Learned estimates of DFT results for known or invented materials (not simulated directly):

With ML-r²SCAN, we obtain for B12 C4 Mn12 Th3 Y4 (I-4m2) a shear modulus μ of 112 GPa.
With ML-PBEsol, we obtain for Fe2 Ni1 Rh5 (I4/mmm) a shear modulus μ of 128 GPa.
Calculations on B1 Pd3 (Pnma) with ML-r²SCAN yield a shear modulus μ of 51 GPa.
Calculations on Ag3 Cu11 O29 Ru7 (P1) with ML-r²SCAN yield a shear modulus μ of 62 GPa.